Estimates for ideal, clean interfaces

1. ZnSnSb2(100) [I-42d] grown on YF3(010) [Pnma]: ML-estimated r2SCAN+rVV10 W_sep 0.19 J/m²
2. Re(0001) bonded to BaWO4(101): ML-estimated r2SCAN+rVV10 (remark: this method failed a lab check: a work of adhesion's change between two substrates) W_sep 0.6 J/m²